compound  theory  remark  electron barrier from the first layer into the second [eV]
GaSb/In0.0625Al0.4375Ga0.5Sb interface, coherently strained to (001)-oriented Al0.6875Ga0.3125Sb  ML-HSE06 with spin–orbit coupling  this method failed a lab check  0.38